Machine-learning estimates, not calculations

Within ML-estimated r2SCAN+rVV10, a tetragonal Ba₃TiS₅(001)/cubic GeTe(100) stack is found to have a work of separation W_sep of 0.7 J m-2.
an orthorhombic CaSO₄(100)/rhombohedral CuRhO₂(10-14) stack was studied in ML-estimated r2SCAN+rVV10, where its work of separation W_sep equals 0.32 J m-2.
a fcc Ni(111)/hexagonal Hf₃Al₃C₅(0001) stack was studied in ML-estimated r2SCAN+rVV10, where its work of separation W_sep equals 3.98 J m-2.
Within ML-estimated r2SCAN+rVV10, RuAl(110) on Ga2O3(010) (β-gallia structure) (remark: this method failed a lab check: a work of adhesion's change between two substrates) is found to have a work of separation W_sep of 2.39 J m-2.
Within ML-estimated r2SCAN+rVV10, I4/mcm AgAuF4(112) on R-3m Sr2NI(0001) is found to have a work of separation W_sep of 1.03 J m-2.
Fm-3m Co2FeAl(111) on Pnma ZrPtGe(001) was studied in ML-estimated r2SCAN+rVV10, where its work of separation W_sep equals 4.53 J m-2.
a cubic InP(111)B/cubic Mg₂Sn(111) stack was studied in ML-estimated r2SCAN+rVV10, where its work of separation W_sep equals 1.34 J m-2.
Cmmm CdUO4(010) on F-43m BN(110) was studied in ML-estimated r2SCAN+rVV10, where its work of separation W_sep equals 1.36 J m-2.
a tetragonal CoPt(001)/pyrochlore Ca₂Ta₂O₇(100) stack was studied in ML-estimated r2SCAN+rVV10 (remark: this method failed a lab check: work of separation), where its work of separation W_sep equals 1.18 J m-2.
Within ML-estimated r2SCAN+rVV10, a hexagonal TaSi₂(10-10)/cubic ThN(100) stack is found to have a work of separation W_sep of 2.45 J m-2.
Re(0001)/Al-terminated V₂AlC(0001) was studied in ML-estimated r2SCAN+rVV10 (remark: this method has passed no lab check, and failed one on pairs that react), where its work of separation W_sep equals 4.32 J m-2.
a bcc K(110)/bcc Nb(110) stack was studied in ML-estimated r2SCAN+rVV10, where its work of separation W_sep equals 0.82 J m-2.